compound & symmetry & theory & bulk elastic modulus [GPa] \\
\hline
TmMgAu2 & Fm-3m & ML-DFT-r2SCAN & 99 \\